ML-DFT-r2SCAN predicts that Si₄CS₆ (space group F4̄3m) (T = 300 K) has a lattice thermal conductivity κ_l in the absence of isotopic disorder of 15.4 W m⁻¹ K⁻¹.

ML-DFT-r2SCAN predicts that Ti₃Ba₂O₈ (space group C2/m) (T = 300 K) has a lattice thermal conductivity κ_l in the absence of isotopic disorder of 1.99 W m⁻¹ K⁻¹.

ML-DFT-r2SCAN predicts that NpTh₂BaN₅ (space group Immm) (T = 300 K) has a lattice thermal conductivity κ_l in the absence of isotopic disorder of 3.6 W m⁻¹ K⁻¹.

ML-r2SCAN+rVV10 gives CdS2 (space group Pa-3) (at 300 K) a lattice thermal conductivity κ_l in the absence of isotopic disorder of 3.14 W m⁻¹ K⁻¹.

ML-r2SCAN+U gives NiSeS₃·2H₂O (space group P2₁/c) (T = 300 K) a lattice thermal conductivity κ_l in the absence of isotopic disorder of 1.83 W m⁻¹ K⁻¹.

ML-r2SCAN+U+rVV10 predicts that Na2LiCrBr6 (space group R3) (at 300 K) has a lattice thermal conductivity κ_l in the absence of isotopic disorder of 0.83 W m⁻¹ K⁻¹.

ML-DFT-r2SCAN predicts that TmBi2O4F (space group P4/mmm) (at 300 K) has a lattice thermal conductivity κ_l in the absence of isotopic disorder of 5.9 W m⁻¹ K⁻¹.

ML-r2SCAN+rVV10 predicts that MnSrBaTe₃ (space group Pnma) (T = 300 K) has a lattice thermal conductivity κ_l in the absence of isotopic disorder of 1.05 W m⁻¹ K⁻¹.

ML-DFT-r2SCAN gives MgW2O6 (space group P42/mnm) (temperature: 300) a κ_L (avg., isotopically pure, 300 K, r2SCAN-BTE) of 10.3 W m⁻¹ K⁻¹.

ML-DFT-r2SCAN gives Zr6MoWN12 (space group C2/m) (at 300 K) a lattice thermal conductivity κ_l in the absence of isotopic disorder of 5.6 W m⁻¹ K⁻¹.

ML-DFT-r2SCAN gives AgSi₂InO₆ (space group P31m) (T = 300 K) a lattice thermal conductivity κ_l in the absence of isotopic disorder of 3.5 W m⁻¹ K⁻¹.

ML-DFT-r2SCAN predicts that ZnAl₂Si₂S₉ (space group I222) has a κ_L (avg., isotopically pure, 300 K, r2SCAN-BTE) of 4.1 W m⁻¹ K⁻¹.